Surrogate-model predictions

cubic Sc2O3, gallium–chromium complex (Ga(Sc)–Cr(i)); ML-HSE (remark: shallow levels aren't counted); donor level (+/0) above E_v 4.05 eV
θ-Al2O3 [C2/m], W on Al's site next to interstitial Co; ML-predicted HSE; E_b ((W(Al)-Co(i))^{2+} from W(Al)^{+} + Co(i)^{+}, energy released on pairing) -0.29 eV
anatase TiO2 [#141], beryllium–iron complex (Be(Ti)–Fe(Ti)); surrogate HSE (remark: shallow levels aren't counted); acceptor level (0/-) above E_v 1.34 eV
m-HfO2, molybdenum–tantalum complex (Mo(Hf)–Ta(Hf)); estimated HSE; E_b (neutral pair from neutral constituents, energy released on pairing) 0.23 eV